orthorhombic Ba2RhPdSn4 [Amm2] by ML-r²SCAN → reflectance at a wavelength of 633 nm 41.1 %